Estimated by a model fitted to DFT

Task: estimate the estimated hybrid DFT (HSE06) result for Ca on Al's site next to Li on Al's site in alpha-Al2O3 (space group R-3c).
Answer: binding energy of the complex for Ca_Al[0] + Li_Al[+1] ⇌ (Ca_Al–Li_Al)[+1] (energy cost of separating the pair) 1.4 eV

Q: What does ML-estimated hybrid DFT (HSE06) give for the Re-Ti pair (Re_Al–Ti_Al) in aluminum nitride?
A: The binding energy of the complex for neutral defects (energy cost of separating the pair) is 0.6 eV.

Q: What does ML-hybrid DFT (HSE06) give for the Be-Co pair (Be_Si–Co_i) in zinc-blende silicon carbide (remark: shallow levels aren't counted)?
A: The (0/−1) defect level above the top of the valence band is 1.71 eV.

Q: What does estimated hybrid DFT (HSE06) give for the F-Si pair (F_As–Si_As) in gallium arsenide?
A: The binding energy of the complex for F_As[+2] + Si_As[−1] ⇌ (F_As–Si_As)[+1] (energy cost of separating the pair) is 0.65 eV.

Q: What does estimated hybrid DFT (HSE06) give for the N-N pair (N_O–N_O) in monoclinic hafnium oxide (space group P21/c) (remark: shallow levels aren't counted)?
A: The (+4/+3) defect level above the top of the valence band is 1.28 eV.